compound, method, remark, work of adhesion W_ad for rigid separation [J m-2]
interface between largely disordered Ni3Zr and amorphous ZrO2, ML-r2SCAN, a learned potential made the glass, 3.7
interface between Pd3Be and amorphous SiO2, ML-r2SCAN, a learned potential made the glass, 0.6
"interface between CoTc and amorphous ZrO2, with 2 interfacial O atoms per nm²", ML-r2SCAN, a learned potential made the glass, 2.7
"interface between largely disordered Sc3Au and amorphous HfO2, with 2 interfacial O atoms per nm²", ML-r2SCAN, a learned potential made the glass, 4.3
interface between Zn3Pt and amorphous SiO2, ML-r2SCAN, a learned potential made the glass, 0.3
crystalline Ta3Pb on amorphous HfO2 with 7 O/nm² between them, ML-r2SCAN, a learned potential made the glass, 2.6
interface between Ir3Mg and amorphous SiO2, ML-r2SCAN, a learned potential made the glass, 1.3
interface between Pt3In and amorphous HfO2, ML-r2SCAN, a learned potential made the glass, 1.3
interface between InSb and amorphous Al2O3, ML-r2SCAN, a learned potential made the glass, 0.7
PbSi3 on amorphous HfSiO4 with 2 O/nm² between them, ML-r2SCAN, a learned potential made the glass, 1.1
interface between AlRh and amorphous SiO2, ML-r2SCAN, a learned potential made the glass, 0.7
interface between crystalline Au3Ta and amorphous ZrO2, ML-r2SCAN, a learned potential made the glass, 2.3